Estimates, from a fitted model

# ML-estimated direct gap [eV]; ML-estimated formation enthalpy [eV/atom]; ML-estimated bulk modulus [GPa]; ML-estimated characteristic Debye temperature [kelvins]
KCu$_{3}$Hg$_{2}$S$_{5}$ is 1.17 -0.44 44.9 199
Ta$_{0.5}$Hf$_{0.45}$N$_{0.5}$O$_{1.55}$ is 2.74 -2.86 218 434
RbPrTe2 is 2.48 -1.61 27.2 170
BrSe$_{3}$ is 1.98 -0.08 12.4 138
SrMg$_{3}$Ge$_{4}$O$_{12}$ (Im$\bar{3}$) is 5.53 -2.53 167 632
Si$_{0.97}$Ge$_{0.03}$ is 1.86 -0.06 94 605
Mg$_{2}$CaP$_{2}$ (P$\bar{3}$m1) is 2.91 -1.12 58 469
Ge0.98Mg0.02 is 0.84 -0.01 70 344